formula, symmetry, theory, remark, result
Zn2AuInSe4, C2/c, ML-r2SCAN+rVV10, -, estimated band gap 0.5 eV
"non-crystalline As–Sb–Se (41 at.% As, 27 at.% Sb and 32 at.% Se)", -, ML-HSE06 hybrid DFT, a learned potential made the glass, estimated band gap excluding tail states 1.6 eV
Mo2NbAl, "Cmcm, no. 63", ML-r2SCAN meta-GGA, -, plasma frequency 3.2 eV
Sc4ZrN5, "Immm, no. 71", ML-r2SCAN meta-GGA, -, ρ(300 K) 16 μΩ cm